Rough figures, taken from calculations and perturbed at random.

With exchange and correlation described by approximate r2SCAN+rVV10, the ideal work of separation (W_sep) for Pnma TiSi(210) grown on Cmcm TiSi2(010) is about 3.15 J m-2.
This section concerns manganese substituted for gallium or indium at the interface between In0.25Ga0.75N and the GaN(0001) substrate (2.85×10¹⁴ per cm²) (remark: a nearly equal site gives another shift), whose change in band lineup (In0.25Ga0.75N minus GaN) in approximate DFT-r2SCAN is about 0.11 eV.
Within approximate DFT-r2SCAN, the migration barrier within the (0 0 1) plane for Sb migration by the interstitial mechanism in SnO (P4/nmm, tetragonal, charge -1) comes to 0.57 eV.
In the approximate HSE06 with spin–orbit coupling description of the In0.9375Al0.0625As0.3125Sb0.6875/GaAs0.25P0.0625Sb0.6875 interface, (001) orientation, at the in-plane lattice constant of Al0.6875Ga0.3125Sb, the valence band lineup (In0.9375Al0.0625As0.3125Sb0.6875 measured from GaAs0.25P0.0625Sb0.6875) is about -0.03 eV.
For Ni3Si deposited on Si(110), with interfacial Sb (remark: this method failed its lab check), we find the approximate r2SCAN with HSE06 band edges n-type barrier height to be about 0.25 eV.
The approximate dielectric-dependent hybrid with spin–orbit coupling number for the valence band lineup (SrHfO3 measured from BaSnO3) of the SrHfO3/BaSnO3 interface, (001) orientation, at the in-plane lattice constant of BaSnO3 is -0.1 eV.
Approximate r2SCAN+rVV10 with HSE06 band edges p-type barrier height for a film of I4/mmm Pt2Si(100) on Fm-3m CaTe(100) (remark: this method failed a lab check: a barrier's change between two metals on one substrate): about 1.19 eV.
